Values estimated by a neural network for materials that may not exist (not first-principles results)

With ML-r2SCAN, we obtain for MnRuIrSn in No. 216 a ρ$_{0λ}$ product of 15.2 ×10⁻¹⁶ Ω m².
With ML-HSE06, we obtain for AgYO$_{2}$ in No. 194 a reflectance R (hν < E$_{g}$) of 0.116.
With ML-r2SCAN shifted to the HSE06 gap, we obtain for beryllium peroxide (BeO$_{2}$) in No. 14 a theoretical maximum power conversion efficiency of a 0.5 μm thick solar cell from direct absorption of 0.1 %.
Calculations on C$_{8}$H$_{10}$N$_{4}$ in No. 14 with ML-r2SCAN+rVV10 shifted to the HSE06 gap yield an α$_{direct}$ at λ = 589 nm of 0.0 per μm.
Calculations on La$_{8}$Tb$_{6}$GaPd in No. 84 with ML-r2SCAN yield a T$_{D}$ of 167 K.
With ML-r2SCAN+U, we obtain for ZnMnSi$_{2}$O$_{6}$ in No. 15 a F$_{vib}$(1000 K) of -164 meV/atom.
With ML-r2SCAN+rVV10 shifted to the HSE06 gap, we obtain for AgH$_{2}$SeI in No. 51 a refractive index along the c axis at 589 nm of 2.27.
With ML-r2SCAN, we obtain for AuPtZn$_{2}$Al in No. 44 an ε$_{2}$^inter(0.5 eV) of 42.2.
With ML-r2SCAN, we obtain for γ-barium metaphosphate (at 300 K) a volumetric heat capacity at constant volume of 1.85 MJ/(m³ K).
Calculations on KLuMg$_{6}$SnAu$_{2}$S$_{10}$ in No. 10 (at 300 K) with ML-r2SCAN yield a median mean free path Λ of thermal energy carriers of 7.0 nm.
With ML-r2SCAN, we obtain for Sc$_{5}$TiBi$_{2}$Te$_{2}$O in No. 65 a bulk modulus (K) of 72 GPa.
Calculations on Rh$_{3}$NiCu in No. 107 with ML-r2SCAN yield a D$_{calc}$ of 11.1 g cm⁻³.
Calculations on K$_{5}$Sr$_{2}$Li$_{6}$B$_{3}$As$_{8}$ in No. 61 with ML-r2SCAN+rVV10 shifted to the HSE06 gap yield a threshold energy for direct absorption of 1 per micrometer of 2.33 eV.
With ML-r2SCAN, we obtain for boron selenide (B$_{2}$Se$_{3}$) in No. 169 an atomic volume of 19.3 Å^3/atom.
Calculations on Sr$_{2}$Y$_{2}$Se$_{5}$ in No. 62 (at 300 K) with ML-r2SCAN yield a polycrystalline lattice thermal conductivity (100 nm grain size) of 1.29 W m-1 K-1.
With ML-r2SCAN+rVV10, we obtain for K$_{5}$Bi$_{4}$SbSe$_{2}$S$_{8}$ in No. 166 a bandgap calculated with spin–orbit coupling (SOC) of 0.88 eV.